Surrogate-model predictions

surrogate r2SCAN run on SiC in P63mc, As(Si) diffusing via V(Si) carrying total charge +2, 4H finished: migration barrier = 6.08 eV
ML-HSE06 run on hexagonal La2O3 in P-3m1, P_O-K_i complex finished: complex binding energy with E_F at mid-gap = 0.3 eV
surrogate HSE06 run on wurtzite GaN in P63mc, Nb at a site normally held by Ga as a nearest neighbour of S on the N sublattice finished: binding energy of the pair in charge state +3 = -1.18 eV
ML-HSE06 run on germanium, Mg_Ge-Co_i pair finished: binding energy, neutral complex from neutral partners = 1.57 eV
ML-estimated HSE06 run on tetragonal SrTiO3, nearest-neighbor pair of a Mg_Ti substitution and Cl in place of one O atom finished: equilibrium binding energy at the conduction band's bottom = 0.26 eV
estimated HSE06 run on rutile TiO2, nearest-neighbor pair of a P_O substitution and La replacing a Ti atom finished: Fermi-level-dependent binding energy at mid-gap = 0.6 eV
ML-predicted HSE06 run on c-Si, Pd_Si-S_Si pair (remark: shallow levels aren't counted) finished: transition level above valence band (+1/0) = 0.67 eV
estimated HSE06 run on CaF2 in Fm-3m, single Na atom replacing Ca immediately neighbouring the Ni-on-Ca substitution (remark: shallow levels aren't counted) finished: transition level for -1/-2 relative to the VBM = 6.66 eV
surrogate HSE06 run on wurtzite aluminum nitride in P63mc, No. 186, complex formed by vanadium in an interstitial position and a Re-on-Al substitution (remark: shallow levels aren't counted) finished: (1−/0) acceptor level above the valence band = 4.6 eV
ML-predicted HSE06 run on wurtzite BeO, Ca at a site normally held by Be as a nearest neighbour of the Ti-on-Be substitution (remark: shallow levels aren't counted) finished: transition level above valence band (+2/+1) = 4.01 eV
ML-predicted HSE06 run on beta-Si3N4, P at a site normally held by N and the P-on-Si substitution on neighbouring sites (remark: shallow levels aren't counted) finished: ε(-1/-3) measured down from the conduction band edge = 0.82 eV
ML-predicted HSE06 run on ceria (CeO2) in Fm-3m, Mg substituting for Ce next to a F interstitial finished: stabilization energy of the pair in Mg_Ce(0) + F_i(-1) → Mg_Ce–F_i(-1) = 1.37 eV
ML-HSE06 run on beta-Ga2O3 in C2/m, Sc occupying one Ga site and an empty Ga lattice site on neighbouring sites finished: pair binding energy (Sc_Ga(0) + v_Ga(-1) → Sc_Ga–v_Ga(-1)) = 0.07 eV
ML-predicted HSE06 run on hafnon (HfSiO4), nearest-neighbour pair of the N_O substitutional defect and the La-on-Si substitution finished: binding energy (Fermi level at the conduction band's bottom) = -0.95 eV
ML-predicted HSE06 run on rutile GeO2, Li_Ge substitutional defect in the first coordination shell of Cu occupying one Ge site (remark: shallow levels aren't counted) finished: -4/-5 thermodynamic level (from VBM) = 2.85 eV
estimated r2SCAN run on θ-Al2O3, interstitial Ta in charge state +1 finished: long-range migration barrier = 1.05 eV